Estimates from a network trained on simulations for known or invented materials.

| compound | symmetry | case | theory | remark | formation energy in the -1 charge state with the Fermi level at the valence band maximum [eV] |
|---|---|---|---|---|---|
| sodium niobium vanadium telluride Na$_{6}$NbVTe$_{8}$ | P$\bar{4}$2m | W replacing Nb, in the growth that favours it most | ML-r²SCAN+rVV10 with HSE06 band edges | further charges may be stable | 2.28 |
| Y6TeO12 | R-3 | Te on Y's site, in the growth that favours it most | ML-r²SCAN with HSE06 band edges | further charges may be stable | 4.88 |